All values below are estimates from a machine-learned model of what the named method would give, not calculations or measurements. Some random noise has been added.

Here the trap binding energy (last interstitial only, all species neutral, positive if trapped) for a vacancy with four C on neighbouring lattice sites in silicon with interstitial vanadium attached is given by ML-estimated HSE06 as about 2.99 eV.
The ML-estimated HSE06 pair binding energy (energy of the isolated neutral defects minus that of the neutral pair) for Si (Fd-3m) containing Hf on a host lattice site and one Ni atom in place of a host Si atom as nearest neighbours is 1.3 eV.
The ML-estimated HSE06 value of the pair dissociation energy (energy needed to split the neutral pair into isolated neutral defects) for a single Li atom replacing Si paired with a single Y atom replacing Ge at nearest-neighbour distance in SiGe, ordered as zinc blende (the real alloy is random) is 3.15 eV.
Next is interstitial Zr adjacent to the Bi_Si substitutional defect in SiGe, ordered as zinc blende (the real alloy is random), where ML-estimated HSE06 puts the binding energy (drop in energy from two distant neutral defects to one neutral pair) at -0.12 eV.
If ML-estimated HSE06 is used for a dopant-vacancy complex of composition AlBV in Ge (remark: all defects neutral), the resulting total cluster binding energy is 0.70 eV.
The ML-estimated HSE06 result for the incremental binding energy (separate cluster and interstitial minus the combined complex, all neutral) of Ge containing the Ni interstitial attached to a cluster of two Al substituted next to a vacancy is 2.72 eV.
The ML-estimated HSE06 result for the neutral binding energy (referenced to the two isolated neutral defects, positive if pairing is favoured) of an extra Pd atom between lattice sites and an interstitial Cl atom in adjacent positions in the germanium lattice is 1.0 eV.
The overall cluster binding energy (all species neutral, positive when more stable than the fully separated parts) that ML-estimated HSE06 assigns to a vacancy decorated with three C and one Al on adjacent substitutional sites in germanium is 0.4 eV.
The ML-estimated HSE06 number for the neutral-state binding energy of Fe at an interstitial site with F substituting for Ge as its nearest neighbour in SiGe is about 2.4 eV.
